Estimated by a model fitted to DFT

| Crystal | Method | Remark | Separation work [J/m²] |
|---|---|---|---|
| cubic GaP (110)/cubic KBr (100) stack | ML-predicted r²SCAN+rVV10 | - | 0.23 |
| I41/amd YSi2(001) on Pbam Bi2Al4O9(100) | ML-predicted r²SCAN+rVV10 | this method failed a lab check: work of separation | 0.32 |
| hexagonal HfB2 (10-11)/hexagonal Hf (10-10) stack | ML-predicted r²SCAN+rVV10 | - | 3.96 |
| tetragonal Ba2SnO4 (001)/orthorhombic BaZnF4 (010) stack | ML-predicted r²SCAN+rVV10 | - | 0.68 |